Estimates for ideal, clean interfaces

Within surrogate r²SCAN+rVV10, Fd-3m LaPt2(111) on Pm-3n V3Si(110) is found to have an ideal work of separation of 3.65 J m-2.

Within surrogate r²SCAN+rVV10, the TaTe2 (20-1)/Ti2InN (0001) interface is found to have an ideal work of separation of 2.03 J m-2.

Within surrogate r²SCAN+rVV10, the Os (0001)/In (001) interface is found to have an ideal work of separation of 2.89 J m-2.

Cmcm ZrGe2(021) on Fm-3m HgPo(110) was studied in surrogate r²SCAN+rVV10, where its ideal work of separation equals 1.31 J m-2.

Within surrogate r²SCAN+rVV10, the Ta (100)/Mg3Sb2 (0001) interface (remark: this method failed a lab check: work of separation) is found to have an ideal work of separation of 2.23 J m-2.

P42/mnm MoO2(101) on P-3m1 ZrS2(0001) was studied in surrogate r²SCAN+rVV10 (remark: this method failed a lab check: work of separation), where its ideal work of separation equals 0.61 J m-2.

Within surrogate r²SCAN+rVV10, P63/mcm Hf5Al3N(10-11) on Pnnm CaCl2(010) (remark: this method failed a lab check: work of separation) is found to have an ideal work of separation of 0.7 J m-2.

R-3m PdCoO2(01-12) on P63mc ZnO(10-10) was studied in surrogate r²SCAN+rVV10 (remark: this method failed a lab check: work of separation), where its ideal work of separation equals 1.37 J m-2.

Co(0001) on IrO2(100) (rutile structure) was studied in surrogate r²SCAN+rVV10 (remark: this method has passed no lab check, and failed one on pairs that react), where its ideal work of separation equals 3.2 J m-2.

the BaF2 (111)/ScN (100) interface was studied in surrogate r²SCAN+rVV10, where its ideal work of separation equals 0.53 J m-2.

Within surrogate r²SCAN+rVV10, the TaB2 (10-12)/CaHI (001) interface (remark: this method failed a lab check: work of separation) is found to have an ideal work of separation of 0.51 J m-2.

Within surrogate r²SCAN+rVV10, the Pb (110)/fcc Co (110) interface is found to have an ideal work of separation of 2.59 J m-2.